README: all listed values are machine-learned estimates of what the stated method would give and should not be cited as calculations or measurements. Some random noise has been added.

Question: For B-type pentoxide-structured Ta2O5(100) covered first with 13.7 atoms/nm² of C and then with Co(0001) (remark: not checked against measurements), what is the work of separation (relaxed separated slabs minus the joined interface, per unit area, with the impurity on its preferred side) in surrogate r²SCAN? Answer: 0.28 J m-2.
Density functional theory with surrogate r²SCAN puts the relaxed separation work for a film of La(001) on wurtzite-structured GaN(11-20) with 2.6 S atoms per square nanometre at the interface (remark: not checked against measurements) at about 2.0 J m-2.
According to surrogate HSE, the attachment energy (one extra neutral interstitial joining a neutral cluster, positive if bound) for the defect in diamond-cubic Ge (Fd-3m) made by adding the Mo_i defect to a complex of one vacancy and one S on adjoining lattice sites equals 3.1 eV.
This section concerns the Sc interstitial added to the Sn4V cluster in diamond cubic silicon (Fd-3m) (remark: all defects neutral), whose interstitial-to-cluster binding energy in surrogate HSE is about 1.0 eV.
The surrogate HSE result for the pairing energy (neutral pair from neutral constituents, energy cost of separating the pair) of the complex formed by a substitutional Y impurity and a substitutional Al impurity in Si-I is about 0.9 eV.
Estimated binding energy (positive if they attract) (between neutral defects) for a C substitutional on N neighboring a S substitutional on N in zinc-blende boron nitride (surrogate HSE): 4.68 eV.
If you need the binding energy of the complex for neutral defects (positive if bound) for interstitial Cl complexed with interstitial Al in diamond cubic silicon (Fd-3m), surrogate HSE gives about 0.7 eV.
In surrogate r²SCAN, the segregation energy (dopant energy at the best interface site minus that inside the semiconductor) associated with interstitial Mn at the Si(111) face beneath a layer of Zr (remark: an idealized interface) is -2.92 eV.
Note on a Cl substitutional on O next to the Zr self-interstitial in monoclinic zirconia (P2_1/c): pairing energy for neutral pair from neutral constituents (> 0 is attractive) with surrogate HSE is -0.52 eV.
Surrogate HSE puts the pair binding energy (> 0 is attractive) for neutral defects for a vacancy of N next to interstitial Fe in BN (F-43m) at 6.1 eV.
The defect-pair binding energy (all species neutral, positive for attraction) that surrogate HSE assigns to monolayer MoSe2 in which a vacancy left by a missing Se atom has captured a single H adatom is 2.4 eV.
Here the relaxed adhesion energy (work per area to split the interface, minimized over which surface keeps the impurity) for the NiAl(110)/MnP-structured NiSi(111) interface after the addition of Zr impurities at 4.4e14 cm⁻² (remark: not checked against measurements) is given by surrogate r²SCAN as 2.06 J m-2.
Surrogate HSE | substitutional Hf on the Ge site complexed with substitutional Nb on the Si site in zinc-blende Si₀.₅Ge₀.₅ (an ordered alloy) | binding energy (positive if they attract) (between neutral defects) | 2.2 eV
Here the pair binding energy (neutral pair from neutral constituents, > 0 is attractive) for the Ag(Ge)-H(i) associate in Ge is given by surrogate HSE as about 1.3 eV.
